# Approximate values from a learned model for possibly hypothetical materials (not first-principles results)

crystal & symmetry & system & method & remark & result \\
\hline
Pnma CaZrO3(010) on P43212 ZnP2(001) & - & - & ML-r2SCAN+rVV10 & this method failed a lab check & ideal work of separation 1.02 J/m² \\
alpha-bismuth stannate & Cc, No. 9 & interstitial H atom & ML-DD-RSH-CAM & further charges may be stable & (+/0) charge transition level above the VBM 3.95 eV \\